a-As28Ge9S48Te15 | an ML model of a learned potential | density (d): 3.49 g cm⁻³
a-Ge30Sb17Se25Te28 | an ML model of a learned potential | density (d): 5.28 g cm⁻³
amorphous Ga17As83 | an ML model of a learned potential | density (d): 4.67 g cm⁻³
a-Ge6S84Sb10 | an ML model of a learned potential | density (d): 2.57 g cm⁻³
amorphous Ge19S69As12 | an ML model of a learned potential | density (d): 2.52 g cm⁻³
amorphous Si42Mg31La27 oxide | an ML model of a learned potential | density (d): 3.91 g cm⁻³
a-Si0.45Y0.41La0.14OxNy (N/(N+O) = 0.11) | an ML model of a learned potential | density (d): 4.33 g cm⁻³
amorphous Ta41Si35Y17Ru7 oxide | an ML model of a learned potential | density (d): 4.99 g cm⁻³